{"formula": "Ti3Be2Si3B2", "sg": "Pm", "xc": "ML-PBEsol", "electrical resistivity at 300 K [μΩ-cm]": 17.4}
{"formula": "ThBeSi3", "sg": "P4/mbm", "xc": "ML-r2SCAN", "electrical resistivity at 300 K [μΩ-cm]": 22.4}
{"formula": "Mn3Pd5", "sg": "Cmmm", "xc": "ML-PBEsol", "electrical resistivity at 300 K [μΩ-cm]": 9.5}
{"formula": "CrMnIr6", "sg": "P-6m2", "xc": "ML-r2SCAN", "electrical resistivity at 300 K [μΩ-cm]": 19.7}